- antiperovskite Li3OCl, vacancy on the O sublattice (V_O): ML-DD-RSH-CAM (remark: further charges may be stable) (+/0) donor level above the valence band 5.07 eV
- MgSnN2 [I-42d], N self-interstitial (N_i): ML-r2SCAN with HSE06 band edges (remark: further charges may be stable) (+/0) donor level above the valence band 1.89 eV
- Si2P2O [Cmc21], P antisite on the O site (P_O): ML-PBE0 (remark: further charges may be stable) (+/0) donor level above the valence band 0.76 eV
- CaMg3TiN4 [I41/a], Ti antisite on the Mg site (Ti_Mg): ML-HSE06 (remark: further charges may be stable) (+/0) donor level above the valence band 3.20 eV
- CaGeO3 [Pnma], Ba-on-Ca substitution (Ba_Ca): ML-HSE06 (remark: further charges may be stable) (+/0) donor level above the valence band 0.63 eV
- ordered Rb0.5Li0.5C [P4/nmm], C self-interstitial (C_i): ML-DD-RSH-CAM (remark: further charges may be stable) (+/0) donor level above the valence band 3.90 eV
- NbSe(PSe4) [P4/n], Mo-on-P substitution (Mo_P): ML-r2SCAN with HSE06 band edges (remark: further charges may be stable) (+/0) donor level above the valence band 0.58 eV
- Li3BS3 [Pnma], N on S's site: ML-r2SCAN with HSE06 band edges (remark: further charges may be stable) (+/0) donor level above the valence band 0.90 eV